{"formula": "nickel rhodium antimonide (Ni2Rh11Sb2)", "sg": "C2/m, No. 12", "case": "(10-1) facet", "xc": "ML-r2SCAN meta-GGA", "surface energy per unit area [J/m2]": 1.91}
{"formula": "Mg-Au-Ga compound Mg4AuGa", "sg": "R-3m, No. 166", "case": "(10-14) facet", "xc": "ML-r2SCAN meta-GGA", "surface energy per unit area [J/m2]": 0.82}